Note: every value here is a machine-learned estimate of the named method's result; none was calculated or measured. Some random noise has been added.

The value we adopt for the ML-estimated hybrid DFT (HSE06) binding energy (positive if they attract) (between neutral defects) of a pair made of an Al vacancy and Mo substituting for Al in 2H-AlN is about 2.83 eV.
Going by ML-estimated hybrid DFT (HSE06), the E_bind (neutral pair from neutral constituents, positive if bound) for a Mo interstitial defect complexed with a Zr atom occupying a La lattice site (Mo(i)–Zr(La)) in rhombohedral LaAlO3 should be 2.5 eV.
Method: ML-estimated hybrid DFT (HSE06); property: pair binding energy (positive = bound) for neutral defects; structure: a chlorine–beryllium defect pair (Cl_O–Be_Al) in rhombohedral LaAlO3 (R-3c, rhombohedral); value: about 5.4 eV.
The value we adopt for the ML-estimated hybrid DFT (HSE06) binding energy E<sub>b</sub> for neutral defects (energy cost of separating the pair) of Sc<sub>i</sub>–Na<sub>i</sub> in h-boron nitride (P6<sub>3</sub>/mmc, no. 194) is 1.1 eV.
The ML-estimated hybrid DFT (HSE06) functional places the binding energy (positive if they attract) (between neutral defects) for Al on In's site next to Na on In's site in CuAu-I ordered InGaAs2 (P-4m2, an ordered alloy) at 0.64 eV.
ML-estimated hybrid DFT (HSE06) predicts the complex binding energy (energy released on pairing) for neutral defects for substitutional sulfur on the oxygen site complexed with substitutional vanadium on the lanthanum site in rhombohedral lanthanum aluminate to be 1.00 eV.
Here the binding energy (drop in energy from two distant neutral defects to one neutral pair) for an extra Nb atom on the monolayer adjacent to an extra Na atom on the monolayer in WSe2 monolayer is given by ML-estimated hybrid DFT (HSE06) as -0.5 eV.
What does ML-estimated hybrid DFT (HSE06) give for the pair binding energy (neutral defects, positive means attraction) of Sb on C's site next to interstitial Mo in 3C-SiC (F-43m)? 0.3 eV.
The binding energy of the complex (neutral pair from neutral constituents, > 0 is attractive) that ML-estimated hybrid DFT (HSE06) assigns to Bi on B's site next to interstitial Zr in h-BN (P63/mmc) is 2.6 eV.
